Surrogate-model predictions

{"compound": "CaF2", "system": "Cl substituting F and migrating via a F vacancy in the +1 charge state, fluorite-type", "method": "ML-HSE06", "kinetic barrier to long-range diffusion [eV]": 1.75}
{"compound": "c-In2O3", "system": "manganese atom at an interstitial site beside a Co_i interstitial", "method": "ML-predicted HSE06", "energy released by the reaction Co_i(+2) + Mn_i(+2) → Co_i–Mn_i(+4) [eV]": -1.08}
{"compound": "theta-Al2O3", "system": "first-neighbour pair formed by the Cl-on-O substitution and Se occupying one O site", "method": "ML-predicted HSE06", "remark": "shallow levels aren't counted", "transition level above valence band (+1/-1) [eV]": 6.1}
{"compound": "InP", "system": "Cr atom at an interstitial site, q = +3, zinc-blende", "method": "ML-predicted r2SCAN", "energy barrier for diffusion (excluding formation) [eV]": 1.54}
{"compound": "zinc-blende GaAs", "space_group": "F-43m", "system": "empty As lattice site in the first coordination shell of a single Sb atom replacing Ga", "method": "ML-predicted HSE06", "remark": "shallow levels aren't counted", "ε(0/-1) above the valence band maximum [eV]": 1.31}
{"compound": "wurtzite GaN", "space_group": "P63mc", "system": "Ca on Ga's site next to Y on Ga's site", "method": "estimated HSE06", "remark": "shallow levels aren't counted", "transition level for 0/-1 relative to the VBM [eV]": 0.55}
{"compound": "Si2N2O", "space_group": "Cmc21", "system": "complex of a single O vacancy and the N vacancy at nearest-neighbour separation", "method": "ML-HSE06", "remark": "shallow levels aren't counted", "ε(0/-1) − E_V [eV]": 3.42}
{"compound": "MgO", "space_group": "Fm-3m", "system": "single Sc atom replacing Mg with substitutional Sr on the Mg site as its nearest neighbour", "method": "ML-HSE06", "remark": "shallow levels aren't counted", "energy of the 0/-1 transition above the valence band top [eV]": 6.4}
{"compound": "Co", "system": "Ba_Co-V_Co pair, hcp", "method": "estimated r2SCAN", "activation energy for migration [eV]": 1.5}
{"compound": "tetragonal ZrO2", "system": "Sn_int in the +2 charge state", "method": "estimated r2SCAN", "hopping barrier for long-range diffusion [eV]": 1.63}
{"compound": "AlN", "space_group": "P63mc", "system": "vacancy-mediated Te_N (V_N partner), q = +2, wurtzite", "method": "estimated HSE06", "activation energy for migration [eV]": 4.88}
{"compound": "diamond", "system": "Be on C's site next to interstitial Co", "method": "ML-estimated HSE06", "remark": "shallow levels aren't counted", "0/-1 ionization level above the VBM [eV]": 1.6}